1. a-Al2O3 with a largely disordered Tl overlayer: ML-r2SCAN (remark: a learned potential made the glass; this method failed a lab check) eWF 3.75 eV
2. Mg4Ni3C5 in C2/m: ML-r2SCAN enthalpy of formation -0.01 eV/atom
3. ordered Ti0.75Hf0.25O2 in C222, no. 21, Hf self-interstitial, defect formation energy minimized over growth conditions: ML-r²SCAN with HSE06 band edges (remark: further charges may be stable) defect formation enthalpy with the Fermi energy at midgap -2.72 eV
4. a-ZrO2 with a Nb3Hf overlayer, with 2 O/nm² at the interface: ML-r2SCAN (remark: a learned potential made the glass) unrelaxed work of adhesion 3.69 J/m^2
5. glassy Si–Sb–Se (4 at.% Si, 33 at.% Sb and 63 at.% Se): ML-r²SCAN+D3 (remark: a learned potential made the glass) predicted gap without tail states 1.47 eV
6. 1L-WSe2 on a HfSiS electrode: ML-r²SCAN+rVV10 with HSE06 band edges (remark: this method failed a lab check) Schottky barrier height for electrons 1.27 eV
7. Ag (001) coating on BaWO4 (101) (scheelite structure): ML-r²SCAN+rVV10 with HSE06 band edges Schottky barrier height for electrons 2.66 eV
8. SnZr6Si2 in P21/m, no. 11: ML-r2SCAN enthalpy of formation -0.69 eV/atom
9. glassy Ge–Si–Te–S (14 at.% Ge, 10 at.% Si, 21 at.% Te and 55 at.% S): ML-r²SCAN+D3 (remark: a learned potential made the glass) formation energy per atom (ΔEf) -0.29 eV/atom
10. CsAs2Se3 in Pnma, no. 62, N substituting for Se: ML-r²SCAN+rVV10 with HSE06 band edges (remark: further charges may be stable) trap level Et − Ev (0/-) 0.63 eV
11. C15H24CrN3 in R3: ML-r²SCAN+rVV10 electron effective mass m* 17.0 m_0
12. a-SiO2/(In,Ca)Ox/a-HfO2 (In:Ca = 75:25 in the interlayer): ML-r2SCAN (remark: a learned potential made the glass; this method failed a lab check; the HfO2 is largely crystalline) shift in threshold voltage -0.399 V
13. junction between CaSn0.75Ti0.25O3 and SrHfO3, pseudomorphic on SmScO3(001): an ML model of a dielectric-dependent hybrid + SOC (remark: this method failed a lab check) conduction band discontinuity ΔEc (positive if higher in SrHfO3) 1.20 eV
14. Ga7BN8 in Cm, no. 8, missing Ga atom: ML-HSE06 (remark: further charges may be stable) trap level Et − Ev (+/0) 1.34 eV
15. P6/mmm ScB2(0001) on Fm-3m Au(111): ML-r²SCAN+rVV10 (remark: this method failed a lab check) W_sep 3.78 J/m^2
16. Fm-3m LaTe (100) on top of P-3m1 Ba3MgNb2O9 (0001): ML-r²SCAN+rVV10 with HSE06 band edges (remark: this method failed a lab check) Schottky barrier height for electrons 0.16 eV
17. Ag3CuMg4AsO9 in C2/m, no. 12: ML-B3LYP predicted band gap 2.54 eV
18. ScBO3 in R-3c, Zr on Sc's site: ML-r²SCAN with HSE06 band edges (remark: further charges may be stable) trap level Et − Ev (+/0) 5.41 eV
19. SnIrLa2(10-10) surface in P63/mmc, no. 194: ML-r2SCAN surface formation energy 0.76 J/m^2
20. WTi(110) surface in Fd-3m, no. 227: ML-PBEsol surface formation energy 2.62 J/m^2
21. glassy In–Ta–S (9 at.% In, 6 at.% Ta and 85 at.% S): ML-r²SCAN+rVV10 (remark: a learned potential made the glass) formation energy per atom (E_form) -0.17 eV/atom
22. Cu2CdGeTe3S in Cm, Bi on Ge's site, in the growth that favours it most: ML-r²SCAN+rVV10 with HSE06 band edges (remark: further charges may be stable) defect formation enthalpy with the Fermi energy at midgap 1.19 eV
23. junction between Y0.5Bi0.5Al0.25In0.75O3 and SrHf0.25Ti0.75O3, pseudomorphic on BaZr0.75Hf0.25O3(001): an ML model of a dielectric-dependent hybrid + SOC (remark: this method failed a lab check) valence band discontinuity ΔEv (positive if higher in Y0.5Bi0.5Al0.25In0.75O3) 0.40 eV
24. P42/mnm RuO2 (100) on top of C2/m Al2O3 (100): ML-r²SCAN+rVV10 with HSE06 band edges (remark: this method failed a lab check) Schottky barrier height for electrons 4.17 eV